# A fitted model's guesses (not simulated directly)

At the ML-r2SCAN+rVV10 level, SrCaOS (space group No. 4) (T/K = 300) shows a four phonon percent of heat carrying phonons scattering of 6.9. According to ML-r2SCAN+rVV10, GaGeAsS (space group No. 156) (T/K = 300) has a four phonon percent of heat carrying phonons scattering of 7.9. At the ML-r2SCAN+U level, MgMn4CrCoO10 (space group No. 2) (T/K = 300) shows a four phonon percent of heat carrying phonons scattering of 3.56. According to ML-r2SCAN, KNaBeH4 (space group P63) (at 300 K) has a four phonon percent of heat carrying phonons scattering of 18.8.